# Surrogate-model predictions (not first-principles results)

We ran ML-r2SCAN meta-GGA on Hf2ZrO6 [No. 162] (remark: without LO-TO splitting) and found that its ω_max(Γ) is 722 cm⁻¹. We ran ML-r2SCAN meta-GGA on Sr2Ru3ZnSn4 [No. 115] and found that its predicted band gap is 0.00 eV.